# Neural-network predictions for real and hypothetical materials

ML-DFT (r2SCAN) predicts that Nb$_{17}$Ge$_3$BRu$_4$W [F-43m] has an interband ε$_2$ at 0.75 eV of 71.
ML-DFT (r2SCAN) predicts that Al3TaPt12 [P4/mmm] has an interband ε$_2$ at 0.75 eV of 22.5.
ML-DFT (r2SCAN) predicts that Zr$_6$V$_9$Ag$_3$Bi$_3$Pt$_2$ [Amm2] has an interband ε$_2$ at 0.75 eV of 42.7.
ML-DFT (r2SCAN) gives TbScSi [I4/mmm] an interband ε$_2$ at 0.75 eV of 17.1.